Surrogate-model predictions

| crystal | symmetry | system | method | remark | result |
|---|---|---|---|---|---|
| HfO2 | Pca21 | F-on-O substitution paired with substitutional Ag on the Hf site at nearest-neighbour distance | ML-HSE06 | - | reaction energy gain for Ag_Hf(0) + F_O(+1) → Ag_Hf–F_O(+1) 0.6 eV |
| quartz-type GeO2 | - | Co_i defect and a single N atom replacing O side by side | estimated HSE06 | - | energy gain upon N_O(0) + Co_i(+1) → N_O–Co_i(+1) 1.34 eV |
| theta-Al2O3 | C2/m | Sb on the Al site beside a S_O substitution | estimated HSE06 | shallow levels aren't counted | ε(+2/0) − E_V 3.74 eV |
| bixbyite Sc2O3 | - | Fe_Sc-Re_Sc complex | ML-estimated HSE06 | shallow levels aren't counted | transition level above valence band (+1/0) 3.31 eV |